Surrogate-model predictions

monoclinic CuAl(001) grown on orthorhombic perovskite barium titanate (100) by ML-predicted r²SCAN+rVV10 (remark: this method failed a lab check: work of separation) → work of interfacial separation 2.33 J/m²
antifluorite diiridium phosphide (111) grown on cubic YIr2(111) by ML-predicted r²SCAN+rVV10 → work of interfacial separation 3.63 J/m²
orthorhombic YGe(001) grown on monoclinic Cu6Sn5(001) by ML-predicted r²SCAN+rVV10 → work of interfacial separation 1.99 J/m²
rhenium(0001) coating on β-gallia-structured alumina(100) by ML-predicted r²SCAN+rVV10 (remark: this method failed a lab check: a work of adhesion's change between two substrates) → work of separation (WoS) 0.84 J/m²
P21/m Bi2In4S9(100) on F-43m AlAs(110) by ML-predicted r²SCAN+rVV10 → work of interfacial separation 0.77 J/m²
hexagonal niobium gallium carbide (0001) grown on trigonal tin disulfide (0001) by ML-predicted r²SCAN+rVV10 (remark: this method failed a lab check: work of separation) → work of interfacial separation 3.78 J/m²
D0a Cu3Al(001) grown on orthorhombic Ru5Si3(100) by ML-predicted r²SCAN+rVV10 → work of interfacial separation 3.91 J/m²
tetragonal zirconium silicon sulfide (001) grown on D03 triiron silicide (100) by ML-predicted r²SCAN+rVV10 → work of interfacial separation 2 J/m²
tetragonal zirconium silicon sulfide (001) grown on layered lithium niobite (0001) by ML-predicted r²SCAN+rVV10 (remark: this method failed a lab check: work of separation) → work of interfacial separation 0.79 J/m²
sodium(110) coating on K-terminated potassium magnesium fluoride (001) by ML-predicted r²SCAN+rVV10 (remark: this method failed a lab check: a work of adhesion's change between two substrates) → work of separation (WoS) 0.2 J/m²
B35 CoSn(0001) grown on MAX-phase Ti2GaN(0001) by ML-predicted r²SCAN+rVV10 → work of interfacial separation 5.15 J/m²
Cu3Au-type HfIr3(100) grown on trigonal tin diselenide (0001) by ML-predicted r²SCAN+rVV10 (remark: this method failed a lab check: work of separation) → work of interfacial separation 3.21 J/m²
hexagonal hafnium(10-10) grown on orthorhombic TcP3(100) by ML-predicted r²SCAN+rVV10 (remark: this method failed a lab check: work of separation) → work of interfacial separation 4.96 J/m²
tetragonal CoPt(101) grown on hexagonal SrPd5(10-10) by ML-predicted r²SCAN+rVV10 → work of interfacial separation 3.18 J/m²
F-43m LuNiSb(110) on P21/c As2Se3(010) by ML-predicted r²SCAN+rVV10 → work of interfacial separation 1.29 J/m²
hexagonal Sr3GaN3(0001) grown on cubic cesium tellurium bromide (111) by ML-predicted r²SCAN+rVV10 → work of interfacial separation 0.57 J/m²
cubic zinc aluminate (111) grown on tetragonal lutetium phosphate (110) by ML-predicted r²SCAN+rVV10 → work of interfacial separation 1.53 J/m²
P42/mnm Ti2N(210) on P-31m Ta2N(11-2-1) by ML-predicted r²SCAN+rVV10 → work of interfacial separation 4.85 J/m²
hexagonal Zr3Al3C5(0001) grown on titanium disilicide (111) (Fddd) by ML-predicted r²SCAN+rVV10 → work of interfacial separation 2.12 J/m²
cubic ZrRh3(100) grown on tetragonal molybdenum disilicide (110) by ML-predicted r²SCAN+rVV10 → work of interfacial separation 4.9 J/m²
P6/mmm LaCu2(0001) on R3m NiS(10-11) by ML-predicted r²SCAN+rVV10 → work of interfacial separation 3.28 J/m²
cubic TaIr3(100) grown on tetragonal barium tungstate (112) by ML-predicted r²SCAN+rVV10 (remark: this method failed a lab check: work of separation) → work of interfacial separation 1.42 J/m²
hexagonal niobium gallium carbide (0001) grown on cubic indium phosphide (111)A by ML-predicted r²SCAN+rVV10 (remark: this method failed a lab check: work of separation) → work of interfacial separation 3.15 J/m²
trigonal SrMg2Sb2(0001) grown on cubic thorium dioxide (111) by ML-predicted r²SCAN+rVV10 → work of interfacial separation 0.85 J/m²
C49 hafnium digermanide (010) grown on tetragonal MnPd(101) by ML-predicted r²SCAN+rVV10 → work of interfacial separation 2.99 J/m²
Pm-3m ScPt(110) on P63/mmc Dy(0001) by ML-predicted r²SCAN+rVV10 → work of interfacial separation 2.62 J/m²
3C-Ag(111) grown on mullite-type Bi2Al4O9(010) by ML-predicted r²SCAN+rVV10 (remark: this method failed a lab check: work of separation) → work of interfacial separation 0.34 J/m²
hexagonal LaCu2(0001) grown on CsCl-type TiTc(100) by ML-predicted r²SCAN+rVV10 → work of interfacial separation 3.63 J/m²
P-6m2 WC(10-11) on I4/mmm Y2BiO2(101) by ML-predicted r²SCAN+rVV10 → work of interfacial separation 2.31 J/m²
cubic TiIr3(110) grown on bixbyite dysprosium oxide (110) by ML-predicted r²SCAN+rVV10 (remark: this method failed a lab check: work of separation) → work of interfacial separation 2.35 J/m²
P6/mmm VB2(10-11) on P63/mmc V2AlC(0001) by ML-predicted r²SCAN+rVV10 → work of interfacial separation 5.21 J/m²
body-centered cubic vanadium(100) grown on tetragonal silver aluminum selenide (101) by ML-predicted r²SCAN+rVV10 (remark: this method failed a lab check: work of separation) → work of interfacial separation 2.38 J/m²